Formula  Space group  Theory  Universal anisotropy
Ca4MgRu  F-43m, cubic  ML-r2SCAN meta-GGA  0.229
magnesium bismuthide  Ia-3, cubic  ML-r2SCAN meta-GGA  0.105
Cu3Ga  P6_3/mmc, hexagonal  ML-r2SCAN meta-GGA  0.32
Ti7Fe7Ir2  P-1  ML-r2SCAN meta-GGA  0.225
Se3NiAs2  Pnma, orthorhombic  ML-r2SCAN meta-GGA  1.65
Ti3Tc2O10  I4_1md, tetragonal  ML-r2SCAN+U  1.20
NbPt  Pmmn, orthorhombic  ML-r2SCAN meta-GGA  0.62
Y2Ni4Ge3Te  P-4m2, tetragonal  ML-r2SCAN meta-GGA  0.246
Zr6C5  C2/m, monoclinic  ML-r2SCAN meta-GGA  0.0235
Sc4SeS4  Cm, monoclinic  ML-r2SCAN+rVV10  0.42
Nd2Ca3Sb4S12  P-1  ML-r2SCAN meta-GGA  0.72
Ga7W2  C2/m  ML-r2SCAN meta-GGA  0.71
AlCrMoO6  P4_2nm, tetragonal  ML-r2SCAN+U  1.24
Ca2CrS3(PS4)  Cm, monoclinic  ML-r2SCAN+U  2.26
Hf4AuSi3  Pmm2  ML-r2SCAN meta-GGA  1.07
Ti2Mo2C3  C2/m, monoclinic  ML-r2SCAN meta-GGA  0.30